Estimates for ideal, clean interfaces

Q: What does surrogate r²SCAN+rVV10 give for Ru₂Si(010) with a Zr(101̄0) overlayer?
A: The work per unit area to separate the interface into two free surfaces is 4.57 J/m².

Task: estimate the surrogate r²SCAN+rVV10 result for ZrSi₂(001) with a hexagonal NbN(101̄1) overlayer.
Answer: work per unit area to separate the interface into two free surfaces 3 J/m²

Task: estimate the surrogate r²SCAN+rVV10 result for GaAs(110) with a CuInSe₂(103) overlayer.
Answer: work per unit area to separate the interface into two free surfaces 0.77 J/m²

Q: What does surrogate r²SCAN+rVV10 give for Fm-3m Fe3Si(111) on R-3m Bi(0001)?
A: The work per unit area to separate the interface into two free surfaces is 1.52 J/m².

Q: What does surrogate r²SCAN+rVV10 give for NiSi₂(111) with a HfB₂(112̄0) overlayer?
A: The work per unit area to separate the interface into two free surfaces is 2.95 J/m².

Task: estimate the surrogate r²SCAN+rVV10 result for P213 RhSi(111) on P63mc GaN(0001)B (remark: this method failed a lab check: work of separation).
Answer: work per unit area to separate the interface into two free surfaces 3.56 J/m²

Q: What does surrogate r²SCAN+rVV10 give for LaMg₃(110) with a ZrSi₂(001) overlayer?
A: The work per unit area to separate the interface into two free surfaces is 2.2 J/m².

Q: What does surrogate r²SCAN+rVV10 give for WC(101̄1) with a SrSn₂As₂(0001) overlayer?
A: The work per unit area to separate the interface into two free surfaces is 1.91 J/m².

Q: What does surrogate r²SCAN+rVV10 give for AlGaN₂(010) [wurtzite (10-10)] with a LaTe(100) overlayer (remark: this method failed a lab check: work of separation)?
A: The work per unit area to separate the interface into two free surfaces is 1.44 J/m².

Q: What does surrogate r²SCAN+rVV10 give for YPt₃(100) with a HfB₂(101̄1) overlayer?
A: The work per unit area to separate the interface into two free surfaces is 4.7 J/m².

Task: estimate the surrogate r²SCAN+rVV10 result for SrHBr(001) with a NiSb(101̄1) overlayer (remark: this method failed a lab check: work of separation).
Answer: work per unit area to separate the interface into two free surfaces 0.45 J/m²

Q: What does surrogate r²SCAN+rVV10 give for tetragonal ZrO₂(100) with a CaTi₂O₄(001) overlayer (remark: this method failed a lab check: work of separation)?
A: The work per unit area to separate the interface into two free surfaces is 1.75 J/m².